Estimated by a model fitted to DFT

crystal, functional, remark, ideal work of separation [J/m2]
P-3m1 HfTe₂(0001) on I4₁md NbAs(103), ML-r2SCAN+rVV10, -, 0.49
P42/mnm RuO2(100) on Pm-3m ZrRu(100), ML-r2SCAN+rVV10, -, 5.31
Pm-3m PdCu₃(110) on Fm-3m Cs₂TeBr₆(100), ML-r2SCAN+rVV10, this method failed a lab check: work of separation, 0.41
P63/mcm Zr5Si3(0001) on Pm-3m MgAg(111), ML-r2SCAN+rVV10, -, 3.01
R-3m PdCoO₂(0001) on P-6m2 WC(11-20), ML-r2SCAN+rVV10, -, 5.31
I4₁/a CaMoO₄(001) on I-42m NiSi₃P₄(100), ML-r2SCAN+rVV10, -, 0.38
Pm-3m LaZn(100) on I4/mmm SrO₂(001), ML-r2SCAN+rVV10, this method failed a lab check: work of separation, 6.83
Pnma Ni₃B(001) on Cmcm Nb₂B₃(010), ML-r2SCAN+rVV10, -, 5.12
P6₃/mmc LaSeF(10-10) on P4mm PbTiO₃(100), ML-r2SCAN+rVV10, -, 0.8
CuAu(101) coating on GaN(11−20) (wurtzite type), ML-r2SCAN+rVV10, this method failed its lab check, 1.42
Pm-3m YPd₃(110) on P4₂/mnm SnO₂(110), ML-r2SCAN+rVV10, this method failed a lab check: work of separation, 2.31
P4/mbm Mo₃B₂(201) on Cmcm ZrSi₂(010), ML-r2SCAN+rVV10, -, 3.96
R-3m Bi₄Se₃(0001) on R-3m Bi₂Te₃(0001), ML-r2SCAN+rVV10, this method failed a lab check: work of separation, 0.41
Pm-3m ScPt(110) on Pnma CaZrO₃(001), ML-r2SCAN+rVV10, this method failed a lab check: work of separation, 1.96
Fd-3m YIr₂(110) on Fm-3m Ag(111), ML-r2SCAN+rVV10, -, 2.61
Pd(001) coating on SiC(11−20) (4H structure), ML-r2SCAN+rVV10, this method failed its lab check, 3.55
R-3m LiRhO₂(0001) on P6₃mc GaN(10-10), ML-r2SCAN+rVV10, -, 1.54
Pm-3m TiIr₃(100) on Pm-3m YAg(100), ML-r2SCAN+rVV10, -, 4.6
Pnma Ru₂Si(100) on P2₁/m Ir₄Si₅(001), ML-r2SCAN+rVV10, -, 4.92
P6/mmm LaZn₅(0001) on R-3 La₄Ti₃O₁₂(01-12), ML-r2SCAN+rVV10, this method failed a lab check: work of separation, 1.46
Fm-3m Ni(110) on Pm-3m SrMnO₃(110), ML-r2SCAN+rVV10, this method failed a lab check: work of separation, 2.08
Fddd TiSi2(010) on P63/mmc MoS2(0001), ML-r2SCAN+rVV10, this method failed a lab check: work of separation, 0.5
F-43m TmNiSb(110) on Pna2₁ ZnCl₂(010), ML-r2SCAN+rVV10, -, 1.35
P6₂22 NbGe₂(0001) on I-42m Cu₂CdSiTe₄(001), ML-r2SCAN+rVV10, this method failed a lab check: work of separation, 1.24